# Values estimated by a neural network for real and hypothetical materials (not simulated directly)

Compound & Method & Remark & Result \\
\hline
amorphous Al51Si27P22 oxide & ML-r2SCAN with HSE06's shift & a learned potential made the glass; this method failed a lab check & predicted band gap energy by the Tauc method 6.71 eV \\
a-Si-Al-Y-O-N (cation ratio Si:Al:Y = 70:21:9, N/(N+O) = 0.24) & an ML model of a learned potential & - & specific mass 2.85 g cm⁻³ \\